Approximate values: calculated results with some random noise added.

This section concerns F_C in 4H-silicon carbide, whose transition level above valence band (0/-1) in approximate hybrid DFT (HSE06) is 3.15 eV.
The approximate hybrid DFT (HSE06) number for the transition level above valence band (+2/+1) of the Y_Zr–Y_Zr complex in m-zirconia (remark: the host may rearrange around Y_Zr–Y_Zr(+2); the host may rearrange around Y_Zr–Y_Zr(+1)) is 0.29 eV.
According to approximate PBE0, the transition level above valence band (+1/0) for the Vac_N–Vac_Si complex in β-silicon nitride (P63/m) equals 1.29 eV.
Next is the Ag_Zn–Cl_O complex in zinc oxide (ZnO), where approximate hybrid DFT (HSE06) puts the transition level above valence band (+1/0) at 0.79 eV.
The transition level above valence band (+7/+5) for the C_O–Hf_Al complex in corundum (alumina) (remark: C_O–Hf_Al(+7) may not be converged; C_O–Hf_Al(+5) may not be converged; the host may rearrange around C_O–Hf_Al(+5); the host may rearrange around C_O–Hf_Al(+7)), according to approximate PBE0, is about 1.09 eV.
When the Ta_Hf–Zr_Hf complex in ferroelectric orthorhombic hafnium oxide is treated with approximate DFT (r2SCAN), the transition level above valence band (-1/-3) is about 4.35 eV.
The transition level above valence band (+1/0) obtained with approximate hybrid DFT (HSE06) for the La_Zr–Nb_Zr complex in m-zirconia is 0.9 eV.
Estimated transition level above valence band (-2/-3) for the Nb_W–Vac_W complex in 2H-tungsten diselenide (P63/mmc) (approximate hybrid DFT (HSE06)): about 1.41 eV.
For C_i in silicon (Si), the approximate DFT (r2SCAN) transition level above valence band (0/-1) is 0.4 eV.
